Surrogate-model predictions

Within ML-r²SCAN+rVV10, Pm3̄m TiIr₃(111) with a P6/mmm ZrB₂(0001) overlayer is found to have a work of separation W_sep of 5.95 J m-2. P3̄m1 CaMg₂Bi₂(0001) with a R3̄m Cs₂O(0001) overlayer was studied in ML-r²SCAN+rVV10, where its work of separation W_sep equals 0.24 J m-2. P3̄m1 BaMg₂P₂(0001) with a Cmcm BaPd(010) overlayer was studied in ML-r²SCAN+rVV10 (remark: this method failed a lab check: work of separation), where its work of separation W_sep equals 0.71 J m-2. Within ML-r²SCAN+rVV10, Fd3̄m ScNi₂(111) with a Fm3̄m Au(111) overlayer is found to have a work of separation W_sep of 3.28 J m-2. P6₃/mmc LaSeF(101̄2) with an Im3̄m K(110) overlayer was studied in ML-r²SCAN+rVV10 (remark: this method failed a lab check: work of separation), where its work of separation W_sep equals 0.8 J m-2. Within ML-r²SCAN+rVV10, I4₁/amd CaCrO₄(100) with a Fm3̄m Rh(110) overlayer (remark: this method failed a lab check: work of separation) is found to have a work of separation W_sep of 1.28 J m-2. Within ML-r²SCAN+rVV10, Pm3̄m SrTl(110) with a P2₁3 PtAl(110) overlayer is found to have a work of separation W_sep of 2.19 J m-2. Within ML-r²SCAN+rVV10, Fm3̄m Co₂FeAl(100) with a Pa3̄ PdSb₂(100) overlayer is found to have a work of separation W_sep of 2.74 J m-2. F4̄3m BN(110) with a P2₁/c La₂SiO₅(100) overlayer was studied in ML-r²SCAN+rVV10, where its work of separation W_sep equals 1.18 J m-2. Within ML-r²SCAN+rVV10, Pca2₁ CoAsS(010) with a Pnma SrHfO₃(010) overlayer is found to have a work of separation W_sep of 1.07 J m-2. Within ML-r²SCAN+rVV10, a film of Hf(0001) on C(0001) (graphite type) (remark: this method failed its lab check) is found to have a work of separation W_sep of 1.07 J m-2. Within ML-r²SCAN+rVV10, Immm Rb₂PtS₂(001) with a Pnma BaI₂(100) overlayer is found to have a work of separation W_sep of 0.33 J m-2. R3̄m KYS₂(101̄4) with an I4̄2d CdSnP₂(110) overlayer was studied in ML-r²SCAN+rVV10, where its work of separation W_sep equals 0.6 J m-2. Ibam SiSe₂(010) with an I4̄2m Cu₂ZnGeS₄(001) overlayer was studied in ML-r²SCAN+rVV10, where its work of separation W_sep equals 0.25 J m-2. Within ML-r²SCAN+rVV10, Pnma LaFeO3(100) on P2/c YTaO4(001) is found to have a work of separation W_sep of 1.56 J m-2. Within ML-r²SCAN+rVV10, Cmcm CaTi₂O₄(001) with a P6₃/mmc NiAs(101̄0) overlayer is found to have a work of separation W_sep of 1.84 J m-2.